Surrogate-model predictions

Task: estimate the surrogate HSE06 result for F on O's site next to Fe on Hf's site in HfO2 (Pca21) (remark: shallow levels aren't counted).
Answer: charge-state transition level (1−/3−) referenced to the VBM 5.68 eV